At the ML-r2SCAN level, LaRh2Cu (R-3m) shows a ρλ along the worst axis of 29 ×10⁻¹⁶ Ω m².

At the ML-r2SCAN level, Bi₂Hg₅Ga₄Mg₅ (Amm2) shows a ρλ along the worst axis of 28 ×10⁻¹⁶ Ω m².

According to ML-r2SCAN+rVV10, Bi₄La₈AsTe₃ (R3̄m) has a ρλ along the worst axis of 29 ×10⁻¹⁶ Ω m².

At the ML-r2SCAN+rVV10 level, Ba₂Sr₂Sb₆Pd₅ (P3̄m1) shows a ρλ along the worst axis of 124 ×10⁻¹⁶ Ω m².